Neural-network predictions for known or invented materials (not calculations):

## Co1 K1 O2 (I4₁/amd)
ML-r2SCAN+U results
electron band mass: 8 m₀

## crystalline AlW on top of Al₂O₃, with 7 interfacial O atoms per nm²
ML-r2SCAN results
remark: a learned potential made the glass
work of separation W_sep without relaxation: 2.2 J/m^2

## Hf4 O18 Si5 (C2)
ML-DD-r2SCANH with spin-orbit coupling results
estimated band gap: 8.5 eV

## Cu2 Sn1 Ti1 (Fm3̄m), (110) facet
ML-r2SCAN+rVV10 results
specific surface energy: 1.4 J/m^2